Properties predicted by machine learning for materials that may not exist.

orthorhombic K2MnO3 (Cmce, No. 64) | ML-r²SCAN+U (remark: without LO-TO splitting) | highest optical phonon frequency at Γ 787 cm^-1